* Bi2S6O21 [P-1, triclinic], O vacancy: ML-HSE06 (remark: further charges may be stable) transition level above valence band (0/-1) 4.0 eV
* Li8N2Se [I41md, tetragonal], Li vacancy: ML-r2SCAN with HSE06 band edges (remark: further charges may be stable) transition level above valence band (0/-1) 0.7 eV
* SnO2 [P42/mnm, tetragonal], Ni atom occupying a Sn lattice site: ML-HSE06 (remark: further charges may be stable) transition level above valence band (0/-1) 1.4 eV
* CsSe3S3 [C2/c], Ca on Cs's site: ML-r2SCAN+rVV10 with HSE06 band edges (remark: further charges may be stable) transition level above valence band (0/-1) 1.2 eV
* BiAuO2 [Pnma], Au on Bi's site: ML-HSE06 (remark: further charges may be stable) transition level above valence band (0/-1) 0.5 eV
* boron subarsenide (B6As), O atom occupying an As lattice site: ML-HSE06 (remark: further charges may be stable) transition level above valence band (0/-1) 2.5 eV
* Nb2Pd3Se8 [Pbam], As on Se's site: ML-HSE06 (remark: further charges may be stable) transition level above valence band (0/-1) 0.4 eV
* GaAlSe3 [Cm], Sr on Ga's site: ML-r2SCAN (remark: further charges may be stable) transition level above valence band (0/-1) 0.5 eV
* ordered CdTe0.25Se0.25S0.5 [I-42m, tetragonal], N atom occupying a Te lattice site: ML-r2SCAN+rVV10 with HSE06 band edges (remark: further charges may be stable) transition level above valence band (0/-1) 0.1 eV
* K4SiS4 [P-1, triclinic], P atom occupying a Si lattice site: ML-HSE06 (remark: further charges may be stable) transition level above valence band (0/-1) 2.7 eV
* C4H6N7KO2 [P21/c, monoclinic], H vacancy: ML-HSE06 (remark: further charges may be stable) transition level above valence band (0/-1) 4.3 eV
* Cu3NbTe4 [P-43m, cubic], Nb on the Cu site: ML-r2SCAN+rVV10 with HSE06 band edges (remark: further charges may be stable) transition level above valence band (0/-1) 1.2 eV
* thiospinel MgCr2S4, F atom occupying a S lattice site: ML-r2SCAN+rVV10 with HSE06 band edges (remark: further charges may be stable) transition level above valence band (0/-1) 2.4 eV
* half-Heusler YPtSb, Sn atom occupying a Sb lattice site: ML-HSE06 (remark: further charges may be stable) transition level above valence band (0/-1) 0.0 eV
* Li2Sb2AsHF18 [I4/mmm], F vacancy: ML-HSE06 (remark: further charges may be stable) transition level above valence band (0/-1) 4.8 eV
* CaMn2GeN4 [I-42m], Fe on Ge's site: ML-r2SCAN with HSE06 band edges (remark: further charges may be stable) transition level above valence band (0/-1) 1.1 eV
* In2Se3 [C2/m], Au on In's site: ML-r2SCAN+rVV10 with HSE06 band edges (remark: further charges may be stable) transition level above valence band (0/-1) 0.7 eV
* Cu2WO4 [P-1, triclinic], Mn atom occupying a W lattice site: ML-DD-RSH-CAM (remark: further charges may be stable) transition level above valence band (0/-1) 1.0 eV
* BeZn17In7Ge7Te4S28 [P-1, triclinic], S vacancy: ML-r2SCAN with HSE06 band edges (remark: further charges may be stable) transition level above valence band (0/-1) 0.8 eV
* Cu3PS4 [Pmn21, orthorhombic], Zn atom occupying a Cu lattice site: ML-r2SCAN with HSE06 band edges (remark: further charges may be stable) transition level above valence band (0/-1) 1.8 eV
* KCu4AsS4 [P21, monoclinic], P atom occupying a S lattice site: ML-r2SCAN with HSE06 band edges (remark: further charges may be stable) transition level above valence band (0/-1) 0.4 eV
* K5SrTaP4 [P63cm, hexagonal], Li atom occupying a Sr lattice site: ML-HSE06 (remark: further charges may be stable) transition level above valence band (0/-1) 0.5 eV
* Sr3WN4 [Pmn21, orthorhombic], Cr atom occupying a W lattice site: ML-DD-RSH-CAM (remark: further charges may be stable) transition level above valence band (0/-1) 2.6 eV
* As2S3 [P-1, triclinic], F atom occupying a S lattice site: ML-r2SCAN+rVV10 with HSE06 band edges (remark: further charges may be stable) transition level above valence band (0/-1) 1.5 eV
* Sr11Ag3Sb3Te2As4 [P-1, triclinic], H in an interstitial position: ML-HSE06 (remark: further charges may be stable) transition level above valence band (0/-1) 0.6 eV
* Ge2SiO6 [Pnma, orthorhombic], Cl atom occupying an O lattice site: ML-r2SCAN with HSE06 band edges (remark: further charges may be stable) transition level above valence band (0/-1) 4.5 eV
* BaMnSc2S5 [Amm2], Nb on Mn's site: ML-DD-RSH-CAM (remark: further charges may be stable) transition level above valence band (0/-1) 2.5 eV
* HgAs2 [P43212], Ge on As's site: ML-DD-RSH-CAM (remark: further charges may be stable) transition level above valence band (0/-1) 0.1 eV
* Si3N4 [P31c, trigonal], C atom occupying a N lattice site: ML-HSE06 (remark: further charges may be stable) transition level above valence band (0/-1) 2.5 eV
* CaSi4O9 [C2/c], interstitial Si: ML-r2SCAN with HSE06 band edges (remark: further charges may be stable) transition level above valence band (0/-1) 5.1 eV
* ordered Mg0.5Hg0.5S [I-42d, tetragonal], S self-interstitial: ML-HSE06 (remark: further charges may be stable) transition level above valence band (0/-1) 2.2 eV
* K2ZrO3 [Cmcm, orthorhombic], H in an interstitial position: ML-DD-RSH-CAM (remark: further charges may be stable) transition level above valence band (0/-1) 5.8 eV